{"formula": "brownmillerite Sr2ScGaO5", "case": "nitrogen substitutional on oxygen, growth conditions most conducive to defect formation", "xc": "ML-r2SCAN with HSE06 band edges", "remark": "further charges may be stable", "formation energy at the VBM for charge state +2 [eV]": 1.3}